According to ML-r2SCAN with HSE06 band edges, an interstitial hydrogen atom in monoclinic LaNO₄ (No. 4) (remark: further charges may be stable) has a (0/-) charge transition level above the VBM of 3.06 eV.
At the ML-r2SCAN with HSE06 band edges level, platinum at the calcium position in orthorhombic CaF₂ (calcium difluoride) (No. 62) (remark: further charges may be stable) shows a (0/-) charge transition level above the VBM of 6.98 eV.
At the ML-r2SCAN+rVV10 with HSE06 band edges level, Li on Be's site in Be4As2Te (I-4m2) (remark: further charges may be stable) shows a (0/-) charge transition level above the VBM of 0.01 eV.
According to ML-HSE06, interstitial Y in Y3IrO6 (R-3) (remark: further charges may be stable) has a (0/-) charge transition level above the VBM of 1.49 eV.
At the ML-HSE06 level, scandium at the lutetium position in monoclinic LuTaO₄ (lutetium orthotantalate) (No. 13) (remark: further charges may be stable) shows a (0/-) charge transition level above the VBM of 5.21 eV.
At the ML-HSE06 level, Li on Sr's site in SrGa2SiN4 (I-42m) (remark: further charges may be stable) shows a (0/-) charge transition level above the VBM of 0.46 eV.
According to ML-HSE06, Li on Cd's site in Cu2CdGeTe2S2 (C2) (remark: further charges may be stable) has a (0/-) charge transition level above the VBM of 0.05 eV.
According to ML-HSE06, Cd on In's site in Ba2BiInSe5 (Cmc21) (remark: further charges may be stable) has a (0/-) charge transition level above the VBM of 0.09 eV.